Machine-learning estimates, not calculations

When cubic PbS(111) with a zinc-blende AlSb(111)B overlayer is calculated with ML-predicted r²SCAN+rVV10, the ideal work of separation is 1.17 J/m². When SiO2(100) (I-42d) with a cubic LaNi2(100) overlayer is calculated with ML-predicted r²SCAN+rVV10 (remark: this method failed a lab check: work of separation), the ideal work of separation is 2.77 J/m². We ran ML-predicted r²SCAN+rVV10 on β-Ag2MoO4(111) with a cubic YH2(111) overlayer (remark: this method failed a lab check: work of separation) and found that its ideal work of separation is 1.72 J/m². When SiO2(101) (I-42d) with a rhombohedral Bi4Se3(0001) overlayer is calculated with ML-predicted r²SCAN+rVV10 (remark: this method failed a lab check: work of separation), the ideal work of separation is 1.06 J/m². We ran ML-predicted r²SCAN+rVV10 on Fm-3m HfN(100) on Fm-3m Li3Sb(100) (remark: this method failed a lab check: work of separation) and found that its ideal work of separation is 1.48 J/m². When orthorhombic Rb2ZnCl4(001) with a tetragonal WSi2(001) overlayer is calculated with ML-predicted r²SCAN+rVV10 (remark: this method failed a lab check: work of separation), the ideal work of separation is 0.4 J/m². When tetragonal Cr5B3(101) with a hexagonal MoC(10-10) overlayer is calculated with ML-predicted r²SCAN+rVV10, the ideal work of separation is 6.34 J/m². When cubic Ba3SnO(110) with a cubic HoTl(110) overlayer is calculated with ML-predicted r²SCAN+rVV10, the ideal work of separation is 1.07 J/m². We ran ML-predicted r²SCAN+rVV10 on hexagonal CdSe(11-20) with a ferroelectric orthorhombic ZrO2(100) overlayer and found that its ideal work of separation is 0.49 J/m². We ran ML-predicted r²SCAN+rVV10 on 1T'-MoTe2(001) with a tetragonal W5Si3(100) overlayer and found that its ideal work of separation is 1.22 J/m². We ran ML-predicted r²SCAN+rVV10 on Pm-3m LaAlO3(110) on P-43m Cu3VS4(110) and found that its ideal work of separation is 1 J/m². We ran ML-predicted r²SCAN+rVV10 on monoclinic BaBiO3(010) with a fcc Cu(110) overlayer (remark: this method failed a lab check: work of separation) and found that its ideal work of separation is 1.99 J/m².